Machine-learning estimates, not calculations

1. monoclinic zirconium dioxide (P2₁/c, monoclinic), Zr vacancy adjacent to an interstitial C atom (V_Zr–Cᵢ): ML-HSE06 pair binding energy ((V_Zr–Cᵢ)× from V_Zr′′′′ + Cᵢ••••, > 0 is attractive) 6.13 eV
2. zircon (ZrSiO₄), Zn incorporated on the Si sublattice adjacent to a Zr vacancy (ZnSi–VZr): ML-predicted HSE06 pair binding energy ((Zn_Si–V_Zr)′ from Zn_Si′ + V_Zr×, > 0 is attractive) 1.35 eV
3. A-type lanthana, Br incorporated on the O sublattice adjacent to an interstitial C atom (Br_O–Cᵢ): ML-HSE06 (remark: shallow levels aren't counted) (3−/1−) charge transition level below the CBM 0.45 eV
4. Ge (germanium), Au at a substitutional site adjacent to an interstitial H atom (Au_Ge–Hᵢ): surrogate HSE06 pair binding energy (E_F = E_v + E_g/2, > 0 is attractive) 1.02 eV